Estimates, from a fitted model

Table. ML-estimated band gap [electron-volts].
As2CdS4Se2 = 2.0
F2S2Te = 2.4
Cd0.93In0.07Se = 1.8
Ba2YSbSe5 = 1.8
LuNaO4Ti = 4.0
Rb2Si3Se2S3 = 2.8
BaS4SnTl2 = 2.2
RbI0.75Br0.25 = 5.9
Y4GaBiS9 = 2.0
Fe0.8Co0.2S = 0.74
monoclinic Br4Ga2Hg2S3 [P21/c] = 2.7
LaMnO2.94Se0.06 = 1.3
Ca1.81Ni0.19GeO4 = 4.5
La2O10SrZr3 = 5.1
Sb0.95Sn0.05TeOs = 0.35
Mo3O16Rb2S3 = 3.0